Surrogate-model predictions

{"compound": "cubic BaSnO3(100)/half-Heusler NbFeSb(100) interface", "method": "ML-estimated r2SCAN+rVV10", "work of separation [J/m²]": 2.43}
{"compound": "P4/mbm Nb3B2(110) on Cc Cu2GeS3(010)", "method": "ML-estimated r2SCAN+rVV10", "remark": "this method failed a lab check: work of separation", "work of separation [J/m²]": 3.63}
{"compound": "P-4m2 CdZnTe2(100) [zincblende (110)] on R3m BaTiO3(11-20)", "method": "ML-estimated r2SCAN+rVV10", "work of separation [J/m²]": 0.62}
{"compound": "cubic Ag2O(100)/trigonal GeO2(10-11) interface", "method": "ML-estimated r2SCAN+rVV10", "work of separation [J/m²]": 1.13}
{"compound": "tetragonal TiAl3(001)/MgCu2-type YPt2(111) interface", "method": "ML-estimated r2SCAN+rVV10", "work of separation [J/m²]": 3.96}
{"compound": "3C-Ag(111)/InSe(0001) [P6_3/mmc] interface", "method": "ML-estimated r2SCAN+rVV10", "remark": "this method failed a lab check: work of separation", "work of separation [J/m²]": 0.59}
{"compound": "Fd-3m LaRh2(111) on I4/mcm W5Si3(101)", "method": "ML-estimated r2SCAN+rVV10", "work of separation [J/m²]": 3.25}
{"compound": "CuAu-type NbIr(101)/orthorhombic PtF4(100) interface", "method": "ML-estimated r2SCAN+rVV10", "remark": "this method failed a lab check: work of separation", "work of separation [J/m²]": 4.18}